These calculated values have been blurred a little, so none is exact.

As for cation-ordered rock-salt Li3NbO4(110)/orthorhombic LaInO3(001), the CBM of Li3NbO4 relative to LaInO3 with approximate r2SCAN+rVV10 with HSE06 band edges comes out at about 1.10 eV.
The approximate r2SCAN+rVV10 with HSE06 band edges prediction for the CBM of SrNiF6 relative to CrN of rhombohedral SrNiF6(11-20)/cubic CrN(100) is about 0.00 eV.
The value we adopt for the approximate r2SCAN+rVV10 with HSE06 band edges CBM of BaNb2O6 relative to BaF2 of orthorhombic BaNb2O6(010)/cubic BaF2(110) is -2.58 eV.
For the CBM of BiNbO4 relative to Si for α-BiNbO4(010)/cubic Si(110), the approximate r2SCAN+rVV10 with HSE06 band edges value is 0.39 eV.
The CBM of WS2 relative to AgCoO2 that approximate r2SCAN+rVV10 with HSE06 band edges assigns to hexagonal WS2(0001)/hexagonal AgCoO2(0001) is about -0.8 eV.
If approximate r2SCAN+rVV10 with HSE06 band edges is used for cubic Cs2PbCl6(100)/rhombohedral Ga2O3(01-12), the resulting CBM of Cs2PbCl6 relative to Ga2O3 is about -3.23 eV.
The value we adopt for the approximate r2SCAN+rVV10 with HSE06 band edges CBM of SrNb2O6 relative to Ge of monoclinic SrNb2O6(010)/cubic Ge(110) is about -0.81 eV.
Approximate r2SCAN+rVV10 with HSE06 band edges puts the CBM of Sb2S3 relative to V2Se9 for orthorhombic Sb2S3(100)/monoclinic V2Se9(110) at -0.44 eV.
What does approximate r2SCAN+rVV10 with HSE06 band edges give for the CBM of Lu2SiO5 relative to InGaSb2 of C2/c Lu2SiO5(10-1) on P-4m2 InGaSb2(001) [zincblende (100)]? about 2.34 eV.
Property: CBM of ZrO2 relative to PbSe; system: ferroelectric orthorhombic ZrO2(110)/cubic PbSe(110); approximate r2SCAN+rVV10 with HSE06 band edges value: about 2.03 eV.
The CBM of Bi2Te2Se relative to Sb2Te3 that approximate r2SCAN+rVV10 with HSE06 band edges assigns to rhombohedral Bi2Te2Se(0001)/rhombohedral Sb2Te3(0001) is 0.07 eV.
For P63/mmc LaSeF(10-10) on Fd-3m ZnAl2O4(100), the CBM of LaSeF relative to ZnAl2O4 expected from approximate r2SCAN+rVV10 with HSE06 band edges is about -1.03 eV.
This section concerns cubic GaAs(100)/tetragonal PbTiO3(100), whose CBM of GaAs relative to PbTiO3 in approximate r2SCAN+rVV10 with HSE06 band edges is about 0.9 eV.
